Estimated by a model fitted to DFT

{"compound": "orthorhombic Pd2B(010)/cubic Nb(110) junction", "method": "estimated r2SCAN+rVV10", "work per unit area to separate the interface into two free surfaces [J/m^2]": 3.92}
{"compound": "monoclinic ZrTe3(001)/monoclinic NbAs2(20-1) junction", "method": "estimated r2SCAN+rVV10", "work per unit area to separate the interface into two free surfaces [J/m^2]": 0.52}
{"compound": "Ba(110) bonded to SrF2(111)", "method": "estimated r2SCAN+rVV10", "remark": "this method failed a lab check: a work of adhesion's change between two substrates", "reversible work per unit area to separate the interface into two free surfaces [J/m^2]": 0.37}
{"compound": "trigonal Pr2O2S(0001)/rhombohedral Bi2Te3(0001) junction", "method": "estimated r2SCAN+rVV10", "work per unit area to separate the interface into two free surfaces [J/m^2]": 0.35}